Neural-network predictions for possibly hypothetical materials (not first-principles results)

ML-HSE06+SOC predicts that the junction between Al0.125Ga0.875As0.375Sb0.625 and GaAs, (110) orientation, at the in-plane lattice constant of GaAs (remark: this method failed a lab check) has a barrier height for holes going from Al0.125Ga0.875As0.375Sb0.625 to GaAs of 0.79 eV.

ML-HSE06+SOC predicts that In0.375Ga0.625As/In0.875Ga0.125As0.125P0.875 on GaAs(001) (remark: this method failed a lab check) has a barrier height for holes going from In0.375Ga0.625As to In0.875Ga0.125As0.125P0.875 of 0.39 eV.

ML-HSE06+SOC predicts that the junction between In0.5625Al0.4375As0.1875P0.75Sb0.0625 and Si0.0625Ge0.84375Sn0.09375, (110) orientation, at the in-plane lattice constant of Si (remark: this method failed a lab check) has a barrier height for holes going from In0.5625Al0.4375As0.1875P0.75Sb0.0625 to Si0.0625Ge0.84375Sn0.09375 of -0.97 eV.

ML-HSE06+SOC gives the junction between In0.25Al0.625Ga0.125As and Cd0.5Mg0.5S0.3125Se0.3125Te0.375, (001) orientation, at the in-plane lattice constant of InP (remark: this method failed a lab check) a barrier height for holes going from In0.25Al0.625Ga0.125As to Cd0.5Mg0.5S0.3125Se0.3125Te0.375 of 0.42 eV.

ML-HSE06+SOC predicts that the junction between ZnSe0.8125S0.1875 and In0.5Ga0.5As0.6875P0.3125, (110) orientation, at the in-plane lattice constant of In0.6875Ga0.3125P (remark: this method failed a lab check) has a barrier height for holes going from ZnS0.1875Se0.8125 to In0.5Ga0.5As0.6875P0.3125 of -0.89 eV.

ML-HSE06+SOC predicts that the junction between Zn0.875Mg0.125O and Ga0.8125In0.1875N, (10−10) orientation, at the in-plane lattice constant of GaN (remark: this method failed a lab check) has a barrier height for holes going from Mg0.125Zn0.875O to In0.1875Ga0.8125N of -0.22 eV.

ML-HSE06+SOC predicts that Zn0.5625Cd0.4375Se/Cd0.375Mg0.625S0.125Se0.875 on Zn0.625Cd0.375Se(001) (remark: this method failed a lab check) has a barrier height for holes going from Zn0.5625Cd0.4375Se to Cd0.375Mg0.625S0.125Se0.875 of 0.48 eV.

ML-HSE06+SOC predicts that the junction between Hg0.4375Mg0.5625S0.4375Te0.5625 and InAs0.75P0.1875Sb0.0625, (110) orientation, at the in-plane lattice constant of InP0.5625Sb0.4375 (remark: this method failed a lab check) has a barrier height for holes going from Hg0.4375Mg0.5625S0.4375Te0.5625 to InAs0.75P0.1875Sb0.0625 of -0.52 eV.

ML-HSE06+SOC gives In0.6875Al0.3125As0.5625P0.4375/AlAs on InP(110) (remark: this method failed a lab check) a barrier height for holes going from In0.6875Al0.3125As0.5625P0.4375 to AlAs of 0.07 eV.

ML-HSE06+SOC predicts that the junction between GaP0.25As0.75 and Ge0.5625Si0.4375, (110) orientation, at the in-plane lattice constant of GaAs (remark: this method failed a lab check) has a barrier height for holes going from GaAs0.75P0.25 to Si0.4375Ge0.5625 of -0.35 eV.

ML-HSE06+SOC gives In0.5Ga0.5As/In0.9375Al0.0625As on InP(001) (remark: this method failed a lab check) a barrier height for holes going from In0.5Ga0.5As to In0.9375Al0.0625As of -0.09 eV.

ML-HSE06+SOC predicts that the junction between Ge0.71875Si0.28125 and Ge0.375Si0.625, (001) orientation, at the in-plane lattice constant of Si0.1875Ge0.8125 (remark: this method failed a lab check) has a barrier height for holes going from Si0.28125Ge0.71875 to Si0.625Ge0.375 of 0.18 eV.

ML-HSE06+SOC gives Cd0.9375Mg0.0625Se0.5625Te0.4375/Al0.75Ga0.25Sb on CdS0.4375Te0.5625(001) (remark: this method failed a lab check) a barrier height for holes going from Cd0.9375Mg0.0625Se0.5625Te0.4375 to Al0.75Ga0.25Sb of -0.82 eV.

ML-HSE06+SOC gives the junction between Ga0.6875In0.3125As and GaSb0.25As0.75, (001) orientation, at the in-plane lattice constant of In0.25Ga0.75As (remark: this method failed a lab check) a barrier height for holes going from In0.3125Ga0.6875As to GaAs0.75Sb0.25 of -0.23 eV.

ML-HSE06+SOC gives CdTe/CdTe on CdTe(001) (remark: this method failed a lab check) a barrier height for holes going from the first layer to the second layer of 0.00 eV.

ML-HSE06+SOC gives Al0.6875Ga0.3125As0.375P0.625/InAs0.625P0.375 on InP(001) (remark: this method failed a lab check) a barrier height for holes going from Al0.6875Ga0.3125As0.375P0.625 to InAs0.625P0.375 of -0.26 eV.

ML-HSE06+SOC gives the junction between Al0.1875In0.8125As and Al0.75In0.25As, (110) orientation, at the in-plane lattice constant of InP (remark: this method failed a lab check) a barrier height for holes going from In0.8125Al0.1875As to In0.25Al0.75As of 0.34 eV.

ML-HSE06+SOC gives the junction between Ga0.3125In0.6875P and AlAs, (001) orientation, at the in-plane lattice constant of GaAs (remark: this method failed a lab check) a barrier height for holes going from In0.6875Ga0.3125P to AlAs of 0.15 eV.

ML-HSE06+SOC gives the junction between GaSb0.6875As0.3125 and Ga0.375In0.625P, (110) orientation, at the in-plane lattice constant of InP (remark: this method failed a lab check) a barrier height for holes going from GaAs0.3125Sb0.6875 to In0.625Ga0.375P of 0.92 eV.

ML-HSE06+SOC gives the junction between Al0.9375In0.0625As and Si0.09375Ge0.78125Sn0.125, (001) orientation, at the in-plane lattice constant of InP (remark: this method failed a lab check) a barrier height for holes going from In0.0625Al0.9375As to Si0.09375Ge0.78125Sn0.125 of -1.03 eV.

ML-HSE06+SOC predicts that GaAs/Al0.8125Ga0.1875As0.125P0.875 on InP(001) (remark: this method failed a lab check) has a barrier height for holes going from GaAs to Al0.8125Ga0.1875As0.125P0.875 of 0.64 eV.

ML-HSE06+SOC gives the junction between Al0.25In0.75As and AlSb, (001) orientation, at the in-plane lattice constant of InP (remark: this method failed a lab check) a barrier height for holes going from In0.75Al0.25As to AlSb of -0.54 eV.

ML-HSE06+SOC gives In0.25Al0.125Ga0.625N/Al0.25Ga0.75N on Al0.5625Ga0.4375N(0001) (remark: this method failed a lab check) a barrier height for holes going from In0.25Al0.125Ga0.625N to Al0.25Ga0.75N of 0.43 eV.

ML-HSE06+SOC predicts that the junction between InP0.8125As0.1875 and CdS, (001) orientation, at the in-plane lattice constant of InP (remark: this method failed a lab check) has a barrier height for holes going from InAs0.1875P0.8125 to CdS of 1.01 eV.